Machine-learning estimates, not calculations

{"formula": "K(110)/Li2O(110) (antifluorite structure) interface", "xc": "ML-predicted r2SCAN+rVV10", "remark": "this method failed a lab check: a work of adhesion's change between two substrates", "interfacial cleavage energy [J m-2]": 0.37}
{"formula": "CdF2(111) [Fm-3m] on top of BaF2(111) [Fm-3m]", "xc": "ML-predicted r2SCAN+rVV10", "work of separation (WoS) [J m-2]": 0.5}
{"formula": "ScGe2(021) [Cmcm] on top of NbAs(103) [I4_1md]", "xc": "ML-predicted r2SCAN+rVV10", "work of separation (WoS) [J m-2]": 1.83}
{"formula": "P6/mmm YCo5(11-21) on Fm-3m CsH(100)", "xc": "ML-predicted r2SCAN+rVV10", "remark": "this method failed a lab check: work of separation", "work of separation (WoS) [J m-2]": 1.1}
{"formula": "NaYS2(0001) [R-3m] on top of KNdTe2(0001) [R-3m]", "xc": "ML-predicted r2SCAN+rVV10", "work of separation (WoS) [J m-2]": 0.83}
{"formula": "HfN(100) [Fm-3m] on top of HfC(100) [Fm-3m]", "xc": "ML-predicted r2SCAN+rVV10", "work of separation (WoS) [J m-2]": 4.45}
{"formula": "ZrRu(111) [Pm-3m] on top of MgAl2C2(0001) [P-3m1]", "xc": "ML-predicted r2SCAN+rVV10", "remark": "this method failed a lab check: work of separation", "work of separation (WoS) [J m-2]": 2.76}
{"formula": "Zn(0001) [P6_3/mmc] on top of HfMo2(111) [Fd-3m]", "xc": "ML-predicted r2SCAN+rVV10", "work of separation (WoS) [J m-2]": 3.53}
{"formula": "P63/mmc Sm(0001) on Fm-3m DyH2(111)", "xc": "ML-predicted r2SCAN+rVV10", "work of separation (WoS) [J m-2]": 1.87}
{"formula": "TiAl(101)/ZrN(001) (rock salt structure) interface", "xc": "ML-predicted r2SCAN+rVV10", "remark": "this method has passed no lab check, and failed one on pairs that react", "interfacial cleavage energy [J m-2]": 2.29}
{"formula": "TiAlN2(001) [P4/mmm] [rock salt (100)] on top of In(101) [I4/mmm]", "xc": "ML-predicted r2SCAN+rVV10", "work of separation (WoS) [J m-2]": 1.52}
{"formula": "YSi2(11-20) [P6/mmm] on top of La3TaO7(110) [Cmcm]", "xc": "ML-predicted r2SCAN+rVV10", "remark": "this method failed a lab check: work of separation", "work of separation (WoS) [J m-2]": 1.11}
{"formula": "TiAl(001) [P4/mmm] on top of DyH2(110) [Fm-3m]", "xc": "ML-predicted r2SCAN+rVV10", "work of separation (WoS) [J m-2]": 2.13}
{"formula": "TiN(100) [Fm-3m] on top of Sn(110) [I4_1/amd]", "xc": "ML-predicted r2SCAN+rVV10", "work of separation (WoS) [J m-2]": 1.02}
{"formula": "HfH2(112) [I4/mmm] on top of InAs(110) [F-43m]", "xc": "ML-predicted r2SCAN+rVV10", "remark": "this method failed a lab check: work of separation", "work of separation (WoS) [J m-2]": 1.23}
{"formula": "Cu(110) [Fm-3m] on top of VRh3(111) [Pm-3m]", "xc": "ML-predicted r2SCAN+rVV10", "work of separation (WoS) [J m-2]": 3.57}
{"formula": "K2PdCl4(001) [P4/mmm] on top of SrMg2N2(10-11) [P-3m1]", "xc": "ML-predicted r2SCAN+rVV10", "work of separation (WoS) [J m-2]": 0.65}
{"formula": "P213 RhSi(111) on Fm-3m Yb(111)", "xc": "ML-predicted r2SCAN+rVV10", "work of separation (WoS) [J m-2]": 3.58}
{"formula": "Fd-3m MgCu2(111) on P63/mmc MoS2(0001)", "xc": "ML-predicted r2SCAN+rVV10", "remark": "this method failed a lab check: work of separation", "work of separation (WoS) [J m-2]": 0.97}
{"formula": "TiSi(110) [Pnma] on top of LaMg3(100) [Fm-3m]", "xc": "ML-predicted r2SCAN+rVV10", "work of separation (WoS) [J m-2]": 2.2}
{"formula": "Ni(100) [Fm-3m] on top of YPt2(111) [Fd-3m]", "xc": "ML-predicted r2SCAN+rVV10", "work of separation (WoS) [J m-2]": 3.63}
{"formula": "Cu3Sn(100) [Pmmn] on top of NbB2(0001) [P6/mmm]", "xc": "ML-predicted r2SCAN+rVV10", "work of separation (WoS) [J m-2]": 3.73}
{"formula": "Pm-3m LaPb3(110) on Pnma SrZrO3(001)", "xc": "ML-predicted r2SCAN+rVV10", "remark": "this method failed a lab check: work of separation", "work of separation (WoS) [J m-2]": 1.05}
{"formula": "C2/m TiO(20-1) on R-3m Bi3Se4(0001)", "xc": "ML-predicted r2SCAN+rVV10", "work of separation (WoS) [J m-2]": 2.25}